# Machine-learning estimates for possibly hypothetical materials (not first-principles results)

We ran ML-r²SCAN+rVV10 on Sn6GaCa7LiTe7O42 in P3, No. 143 and found that its B_0 is 111 GPa.